Output of a DFT surrogate for possibly hypothetical materials (not calculations):

Calculations on the Cd–Ba antisite pair in BaCd₂O₃ [Cmc2₁, no. 36] (charge: 0) with ML-DFT-r2SCAN yield a formation energy of a close antisite pair of 1.0 eV. Calculations on amorphous aluminum silicon hafnium lanthanum oxynitride (Si/(Al+Si+Hf+La) = 0.14, Hf/(Al+Si+Hf+La) = 0.09, La/(Al+Si+Hf+La) = 0.07, N/(N+O) = 0.33) with ML-DFT-r2SCAN (remark: a learned potential made the glass) yield an εs of 11.